Estimated by a model fitted to DFT

formula; functional; remark; W_sep [J/m²]
film of YB2(10-10) on ZrGe2(021); surrogate r2SCAN+rVV10; -; 3.45
film of Ba2ZnAs2(010) on Sr3SiO5(101); surrogate r2SCAN+rVV10; -; 0.84
film of Pm(0001) on In2Ge2O7(010); surrogate r2SCAN+rVV10; this method failed a lab check: work of separation; 3.04
film of Cr5B3(001) on Cu2ZnSnS4(001); surrogate r2SCAN+rVV10; this method failed a lab check: work of separation; 3.76
Rh(001)/Ta-terminated tungsten carbide-structured TaN(0001); surrogate r2SCAN+rVV10; this method has passed no lab check, and failed one on pairs that react; 7.01
film of cubic La(110) on PrOCl(001); surrogate r2SCAN+rVV10; this method failed a lab check: work of separation; 0.59
film of triclinic HfZrO4(110) [baddeleyite (110)] on AlO2H(100); surrogate r2SCAN+rVV10; -; 1.09
film of ZnCl2(010) on Zn2SnO4(001) [spinel (100)]; surrogate r2SCAN+rVV10; -; 1.16
F-43m NiMnSb(100) on F-43m InAs(100); surrogate r2SCAN+rVV10; this method failed a lab check: work of separation; 2.15
Cmcm CaSO4(001) on Pnma CaH2(001); surrogate r2SCAN+rVV10; -; 0.43
film of Si(111) on BAs(111)B; surrogate r2SCAN+rVV10; -; 2.38
Pm-3m TiRu(111) on Fd-3m Si(111); surrogate r2SCAN+rVV10; this method failed a lab check: work of separation; 4.5
Cmcm ScGe(111) on P42/mnm GeO2(110); surrogate r2SCAN+rVV10; this method failed a lab check: work of separation; 1.3
film of WC(10-10) on VRh3(100); surrogate r2SCAN+rVV10; -; 5.65
P6/mmm AlB2(0001) on P4/nmm AcOCl(001); surrogate r2SCAN+rVV10; this method failed a lab check: work of separation; 0.35
Fm-3m Pt(111) on Fd-3m ZrW2(111); surrogate r2SCAN+rVV10; -; 6.15